Machine-learning estimates, not calculations

At the surrogate hybrid DFT (HSE06) level, a pair made of lithium replacing silicon and tin replacing silicon in alpha-quartz SiO₂ (P3₂21) (remark: shallow levels aren't counted) shows an E(+1/0) - E_VBM of 1.73 eV.